Estimated by a model fitted to DFT

{"formula": "monoclinic HfO₂", "case": "defect pair of W incorporated on the Hf sublattice and a Cu interstitial", "xc": "surrogate HSE06", "remark": "shallow levels aren't counted", "(+/0) defect level above the top of the valence band [eV]": 4.42}